Machine-learning estimates, not calculations

* YNi₂ (111)/hafnium diselenide (0001): ML-predicted r2SCAN+rVV10 (remark: this method failed a lab check: work of separation) interfacial work of separation 1.68 J/m^2
* Im-3m Nb(110) on P4/mbm KAlF4(102): ML-predicted r2SCAN+rVV10 (remark: this method failed a lab check: work of separation) interfacial work of separation 0.41 J/m^2
* hafnium oxide (100) (polar orthorhombic hafnia type) with a lanthanum (001) overlayer: ML-predicted r2SCAN+rVV10 (remark: this method failed a lab check: a work of adhesion's change between two substrates) interfacial work of separation 1.83 J/m^2
* TaN-ended tantalum nitride (0001) (ε-TaN type) with a gallium (010) overlayer: ML-predicted r2SCAN+rVV10 (remark: this method has passed no lab check, and failed one on pairs that react) interfacial work of separation 1.58 J/m^2
* Fm-3m Pt(100) on F-43m CdTe(110): ML-predicted r2SCAN+rVV10 (remark: this method failed a lab check: work of separation) interfacial work of separation 2.15 J/m^2
* barium stannate (110)/cubic copper(I) iodide (110): ML-predicted r2SCAN+rVV10 interfacial work of separation 0.99 J/m^2
* P6/mmm SrAg5(11-21) on I4/mmm Pa(101): ML-predicted r2SCAN+rVV10 interfacial work of separation 2.44 J/m^2
* selenium dioxide (100)/ferric oxide (0001): ML-predicted r2SCAN+rVV10 interfacial work of separation 0.57 J/m^2
* P-3m1 Ti2O(10-10) on Im-3m Na(110): ML-predicted r2SCAN+rVV10 interfacial work of separation 1.23 J/m^2
* beryllium selenide (110)/cadmium uranate (010): ML-predicted r2SCAN+rVV10 interfacial work of separation 0.73 J/m^2
* platinum manganese (001)/Al₅C₃N (0001): ML-predicted r2SCAN+rVV10 (remark: this method failed a lab check: work of separation) interfacial work of separation 1.93 J/m^2
* Fm-3m TaC(100) on Im-3m Mo(110): ML-predicted r2SCAN+rVV10 interfacial work of separation 3.77 J/m^2
* titanium dioxide (110) [P4₂/mnm]/strontium dialuminate (001): ML-predicted r2SCAN+rVV10 interfacial work of separation 2.26 J/m^2
* I41md NbAs(101) on P4/mbm Mo3B2(110): ML-predicted r2SCAN+rVV10 interfacial work of separation 4.09 J/m^2
* ScPd₃ (100)/SiGe (110): ML-predicted r2SCAN+rVV10 (remark: this method failed a lab check: work of separation) interfacial work of separation 3.38 J/m^2
* Zr₂Ni (110)/RbYS₂ (101̄4): ML-predicted r2SCAN+rVV10 (remark: this method failed a lab check: work of separation) interfacial work of separation 1.32 J/m^2